Machine-learning estimates, not calculations

rhombohedral Sr2NI(11-20) covered by tetragonal Pr2O2Te(101) by ML-estimated r2SCAN+rVV10 => interfacial work of separation 1 J m-2
tetragonal IrO2(101) covered by hexagonal Pr(0001) by ML-estimated r2SCAN+rVV10 => interfacial work of separation 4.7 J m-2
cubic PdCu3(111) covered by hexagonal YCu5(0001) by ML-estimated r2SCAN+rVV10 => interfacial work of separation 3.5 J m-2
Ta(110) on CaMoO4(001) (scheelite structure) by ML-estimated r2SCAN+rVV10 (remark: this method failed a lab check: a work of adhesion's change between two substrates) => interfacial work of separation 2.3 J m-2
Pmn21 WTe2(001) on C2/c Lu2SiO5(20-1) by ML-estimated r2SCAN+rVV10 (remark: this method failed a lab check: work of separation) => interfacial work of separation 0.4 J m-2
I4/mcm Zr2Ni(101) on P6/mmm NbB2(10-11) by ML-estimated r2SCAN+rVV10 => interfacial work of separation 3.9 J m-2
orthorhombic ZrGe2(010) covered by cubic TiIr3(100) by ML-estimated r2SCAN+rVV10 => interfacial work of separation 5.6 J m-2
Fd-3m HfW2(111) on Pnma CoB(001) by ML-estimated r2SCAN+rVV10 => interfacial work of separation 6.1 J m-2